Surrogate-model predictions for real and hypothetical materials.

## Ta4GeSiC2 [#187]
ML-DFT-r2SCAN results
intraband plasma frequency: 4.56 eV

## Sr8Eu3Ga12Co3Pt2 [#160]
ML-DFT-r2SCAN results
intraband plasma frequency: 1.55 eV

## Hf5Ti5Fe2C10 [C2/m]
ML-DFT-r2SCAN results
intraband plasma frequency: 2.18 eV

## V10Cr5Te18O12 [#12]
ML-r2SCAN+rVV10 results
intraband plasma frequency: 1.63 eV

## Ba7Sr14Al14Bi2Rh [#160]
ML-r2SCAN+rVV10 results
intraband plasma frequency: 1.24 eV

## TbHg2 [P6/mmm]
ML-DFT-r2SCAN results
intraband plasma frequency: 5.44 eV

## GaSn2Ge4Ru11 [I4/m]
ML-DFT-r2SCAN results
intraband plasma frequency: 2.97 eV

## Ca3LaNi2 [#12]
ML-DFT-r2SCAN results
intraband plasma frequency: 2.11 eV

## V2BeB5 [#8]
ML-r2SCAN, from the Fermi surface results
average Drude plasma frequency: 4.40 eV

## Mg36Ni5P4 [#12]
ML-DFT-r2SCAN results
intraband plasma frequency: 3.25 eV

## ZrBaTe [#62]
ML-DFT-r2SCAN results
intraband plasma frequency: 1.41 eV

## Nd2Pd7Cu4 [Pmn21]
ML-DFT-r2SCAN results
intraband plasma frequency: 3.03 eV

## Y2Ga3 [#43]
ML-DFT-r2SCAN results
intraband plasma frequency: 2.87 eV

## YAgMn [#44]
ML-DFT-r2SCAN results
intraband plasma frequency: 2.43 eV

## Mg5Zn4Co4Rh5 [#123]
ML-DFT-r2SCAN results
intraband plasma frequency: 4.16 eV

## Ti2PdZn5 [#139]
ML-DFT-r2SCAN results
intraband plasma frequency: 3.85 eV